Note: every value here is a machine-learned estimate of the named method's result; none was calculated or measured. Some random noise has been added.

For the work of separation after relaxation for the Cr(110)-on-HfO2(-111) (baddeleyite structure) interface carrying 1/2 ML of F (remark: this method failed a lab check: a work of adhesion's change between two substrates), the ML-predicted r2SCAN+rVV10 value is about 0.9 J/m².
For Ag on the Ge sublattice in the first coordination shell of a substitutional Mn atom in germanium, the ML-predicted HSE06 complex binding energy (sum of the two neutral formation energies minus that of the neutral pair) is about -0.19 eV.
The ML-predicted HSE06 functional places the defect-defect binding energy for P substituting for W and B at a site normally held by W on neighbouring sites in monolayer WSe2 (remark: all defects neutral) at 1.6 eV.
For an overlayer of Mo(110) on SrO-ended cubic perovskite-type SrTiO3(001) with 1.2e15 atoms/cm² of C at the buried interface (remark: this method failed a lab check: a work of adhesion's change between two substrates), the interfacial work of separation (both surfaces relaxed, impurity retained by the one that binds it more strongly) expected from ML-predicted r2SCAN+rVV10 is about 0.7 J/m².
The interstitial trapping energy (energy before capture minus energy after, neutral charge states throughout) for one O atom in an interstitial position bound to the dopant-decorated vacancy Sb3V in germanium, according to ML-predicted HSE06, is about 0.6 eV.
Note on interstitial Cl where Pt2Si meets SiGe(001) (remark: an idealized interface): solute segregation energy (energy with the dopant at its preferred interface site less that with it in the semiconductor) with ML-predicted r2SCAN is about -2.6 eV.
Using ML-predicted HSE06, we find that the binding energy (energy released when two neutral defects form a neutral pair) for the Sb-on-Si substitution and the Zn interstitial side by side in Si (Fd-3m) is 0.3 eV.
Checked the ML-predicted HSE06 neutral-pair binding energy (positive when the pair is more stable than its separate neutral parts) for SiGe, ordered as zinc blende (the real alloy is random) with a single Ni interstitial sitting right next to substitutional Se on the Ge site and got about 0.8 eV.
Estimated defect-defect binding energy for an extra Co atom between lattice sites directly beside Ti at an interstitial site in ZrO2 (remark: all defects neutral) (ML-predicted HSE06): 0.60 eV.
With exchange and correlation described by ML-predicted HSE06, the pair binding energy (energy of the isolated neutral defects minus that of the neutral pair) for the nearest-neighbour pair of H on the As sublattice and substitutional H on the As site in AlAs is 0.33 eV.
ML-predicted r2SCAN | an extra Nb atom between lattice sites at the buried interface of amorphous ZrO1.71N0.19-covered SiGe3(001) (remark: an idealized interface; a learned potential made the glass) | segregation energy per dopant atom | -4.0 eV
What does ML-predicted HSE06 give for the attachment energy (one extra neutral interstitial joining a neutral cluster, positive if bound) of a single Mn interstitial added to a single PV defect in germanium? 4.27 eV.
This section concerns an interface between Ta3Sn (relaxed from COD 4123983) and Si(111) containing Te substituting for Si (remark: an idealized interface), whose dopant segregation energy (best interface site relative to the semiconductor interior, negative if the interface is preferred) in ML-predicted r2SCAN is -1.6 eV.
ML-predicted HSE06 | the 1NN complex of an interstitial Cr atom with C at a site normally held by Mo in MoS2 (P63/mmc) | pair binding strength (energy by which the neutral pair lies below its separate neutral constituents) | 4.2 eV
